Estimates, from a fitted model

Table. ML-estimated volume per atom [Å³].
BCeSe$_3$ is 23.5
Ga2H12Ti3Se7N2 is 15.63
BF$_3$HKO$_2$ is 12.64
C$_2$CaCuO$_6$ is 10.84
F$_9$Mg$_3$Se$_3$Sm$_3$Sn$_2$ is 18.48
BaO$_{12}$Pd$_3$Ti$_4$ is 11.23
ClCsF$_2$H$_{10}$Si$_4$ is 16.25
F$_3$MnO$_4$Rb$_2$Se is 16.78
Br$_9$Ga$_6$O$_2$ is 28.5
MoNa$_2$PS$_8$Sm is 23.3
B$_{14}$La$_{15}$Si$_{19}$ is 18.73
Er3In2Ag is 24.8
La3.2Pt0.8Lu is 32.1
B$_4$C$_3$OSi is 8.57
CdH$_{10}$C$_4$S$_2$O$_2$N$_2$ is 11.03
FeNa$_2$O$_8$SrV$_2$ is 13.08
BaMnP$_2$O$_{6.44}$Se$_{0.56}$ is 14.21
Sb$_2$TbTm is 28.7
K4SrGe3Te9 is 35.5
ClCuGe$_4$P$_{12}$S$_{12}$ is 25.1
Cl$_{14}$O$_2$Se$_8$W$_2$Zr is 26.6
Cr2Ba2H2O9 is 14.25
Mn$_3$O$_{12}$Se$_3$V$_2$ is 13.25
La0.95Ce0.05SeF is 20.9